Estimated by a model fitted to DFT

| Crystal | Theory | Remark | Result |
|---|---|---|---|
| TiW(110) [Fd-3m] [bcc (110)] covered by MoP(10-10) [P-6m2] | ML-r²SCAN+rVV10 | - | separation work 4.6 J/m^2 |
| La(001) deposited on Ta2C(01−11) | ML-r²SCAN+rVV10 | this method has passed no lab check, and failed one on pairs that react | ideal work of separation (W_sep) 2.6 J/m^2 |
| Ir(001) deposited on VSi2(11−21) | ML-r²SCAN+rVV10 | this method has passed no lab check, and failed one on pairs that react | ideal work of separation (W_sep) 5.1 J/m^2 |
| YB12(111) [Fm-3m] covered by Nb2AlC(0001) [P6_3/mmc] | ML-r²SCAN+rVV10 | - | separation work 8.3 J/m^2 |
| CaAgP(10-10) [P-62m] covered by Pt(111) [Fm-3m] | ML-r²SCAN+rVV10 | this method failed a lab check: work of separation | separation work 3 J/m^2 |
| Cmcm ZrGe2(010) on P63/mmc Zr2N2S(0001) | ML-r²SCAN+rVV10 | this method failed a lab check: work of separation | separation work 1.9 J/m^2 |
| Fd-3m NdMg2(111) on P6/mmm NbB2(0001) | ML-r²SCAN+rVV10 | - | separation work 3.7 J/m^2 |
| MgBr2(0001) [P-3m1] covered by CoPt(100) [P4/mmm] | ML-r²SCAN+rVV10 | this method failed a lab check: work of separation | separation work 0.4 J/m^2 |
| P4/mbm YB4(100) on R-3m NaYS2(0001) | ML-r²SCAN+rVV10 | this method failed a lab check: work of separation | separation work 1.2 J/m^2 |
| Pm-3m YMg(100) on P4/nmm BaHI(001) | ML-r²SCAN+rVV10 | this method failed a lab check: work of separation | separation work 0.5 J/m^2 |
| Fm-3m Al(100) on P2/c GdTaO4(010) | ML-r²SCAN+rVV10 | this method failed a lab check: work of separation | separation work 0.8 J/m^2 |
| TlInS2(0001) [P6_3/mmc] covered by BeTe(111)A [F-43m] | ML-r²SCAN+rVV10 | - | separation work 0.3 J/m^2 |
| BaHI(001) [P4/nmm] covered by CuGaSe2(110) [I-42d] | ML-r²SCAN+rVV10 | - | separation work 0.2 J/m^2 |
| Pm-3m Cu3Au(100) on P213 ZrOS(100) | ML-r²SCAN+rVV10 | this method failed a lab check: work of separation | separation work 1.9 J/m^2 |
| R-3m Sb(01-15) on P63/mmc Co(0001) | ML-r²SCAN+rVV10 | - | separation work 2 J/m^2 |
| Te3SeO8(001) [P-1] covered by Cu(100) [Fm-3m] | ML-r²SCAN+rVV10 | this method failed a lab check: work of separation | separation work 0.7 J/m^2 |
| BaWO4(101) [I4_1/a] covered by CoPt(100) [P4/mmm] | ML-r²SCAN+rVV10 | this method failed a lab check: work of separation | separation work 0.7 J/m^2 |
| P6/mmm YGa2(0001) on P63/mmc NbSe2(0001) | ML-r²SCAN+rVV10 | - | separation work 2.6 J/m^2 |
| SiC(110) [F-43m] covered by V3B2(100) [P4/mbm] | ML-r²SCAN+rVV10 | this method failed a lab check: work of separation | separation work 4.1 J/m^2 |
| Ce(001) deposited on Sc-terminated ScB2(11−21) | ML-r²SCAN+rVV10 | this method has passed no lab check, and failed one on pairs that react | ideal work of separation (W_sep) 2.2 J/m^2 |
| Fe2B(211) [I4/mcm] covered by Mo2N(101) [I4_1/amd] | ML-r²SCAN+rVV10 | - | separation work 5.1 J/m^2 |
| Ag2BaSnS4(100) [I222] covered by LaOF(101) [P4/nmm] | ML-r²SCAN+rVV10 | - | separation work 0.6 J/m^2 |
| RbErO2(10-14) [R-3m] covered by MgTe(10-10) [P6_3mc] | ML-r²SCAN+rVV10 | - | separation work 0.8 J/m^2 |
| MgSiAs2(101) [I-42d] covered by NbO(100) [Pm-3m] | ML-r²SCAN+rVV10 | this method failed a lab check: work of separation | separation work 2.4 J/m^2 |